About these data: all values are estimated by a machine-learned model of the named method and are neither calculated nor measured. Some random noise has been added.

The relaxed film-substrate work of separation obtained with surrogate r2SCAN+rVV10 for the TiN(001)/ζ-Fe2N-structured Mo2C(111) stack with B at a coverage of 0.56 ML between the layers (remark: this method has passed no lab check, and failed one on pairs that react) is 1.78 J/m2.
Note that the surrogate r2SCAN relaxed film-substrate work of separation for the Au(111)/FeSi-structured RhSi(001) interface with 11.9 atoms of O per square nanometre (remark: not checked against measurements) is 0.3 J/m2.
The table lists the surrogate r2SCAN work of separation for an interface holding C at a coverage of 0.33 ML between Cu(001) and B-terminated aluminium diboride-structured TiB2(0001) (remark: not checked against measurements) as 2.63 J/m2.
The predicted relaxed work of separation for wolframite-structured InTaO4(-111) covered first with 0.45 ML of C and then with Pt(111) (remark: not checked against measurements), using surrogate r2SCAN, is about 0.74 J/m2.
Within surrogate r2SCAN+rVV10, the relaxed separation energy per unit area for a layer of Sn(100) on a substrate of V-terminated 211 MAX-structured V2AlC(0001) with an amount of C equivalent to 1 ML sandwiched between them (remark: this method has passed no lab check, and failed one on pairs that react) comes to 1.5 J/m2.
The surrogate r2SCAN result for the relaxed separation work (lower of the values for leaving the impurity on the film or on the substrate) of Os(0001) on B-terminated aluminium diboride-structured NbB2(0001) with 0.56 ML of C between them (remark: not checked against measurements) is about 2.3 J/m2.
Result for orthorhombic perovskite-structured LaScO3(100) covered first with 10.9 atoms/nm² of Mn and then with AgMg(110) (remark: this method failed a lab check: a work of adhesion's change between two substrates), surrogate r2SCAN+rVV10 level, relaxed work of separation: about 1.91 J/m2.
The surrogate r2SCAN+rVV10 value of the separation energy per unit area (after relaxation, impurity kept on the side that minimizes the energy) for the Sb(0001)/Nb-terminated aluminium diboride-structured NbB2(0001) stack with 1.43 ML of F between the layers (remark: this method has passed no lab check, and failed one on pairs that react) is 0.41 J/m2.
Result for the NiAl(110)/N-terminated TaN(11-21) (ε-TaN type) interface after the addition of B at a coverage of 3/4 ML (remark: this method has passed no lab check, and failed one on pairs that react), surrogate r2SCAN+rVV10 level, relaxed adhesion energy (work per area to split the interface, minimized over which surface keeps the impurity): 3.3 J/m2.
If surrogate r2SCAN is used for FeB-structured HfSi(111) covered first with 0.09 ML of S and then with TiN(001) (remark: not checked against measurements), the resulting relaxed adhesion energy (work per area to split the interface, minimized over which surface keeps the impurity) is 0.8 J/m2.
Using surrogate r2SCAN, we find that the separation energy per unit area (after relaxation, impurity kept on the side that minimizes the energy) for K(110) in contact with TiAl-terminated antiperovskite-structured Ti3AlC(001) across an interface containing 8.7 atoms of C per square nanometre (remark: not checked against measurements) is about 0.4 J/m2.
Turning to Bi(0001) on Ta-terminated 211 MAX-structured Ta2AlC(0001) with H at an areal density of 2.5 nm^-2 where the two meet (remark: this method has passed no lab check, and failed one on pairs that react), the surrogate r2SCAN+rVV10 relaxed work of separation amounts to about 1.6 J/m2.
Next is the Zn(0001)-on-antifluorite-structured Li2O(110) interface carrying B at 11.9 atoms per nm² (remark: this method failed a lab check: a work of adhesion's change between two substrates), where surrogate r2SCAN+rVV10 puts the relaxed work of separation (cost per unit area of detaching the film, with the impurity on the more favourable face) at 1.0 J/m2.
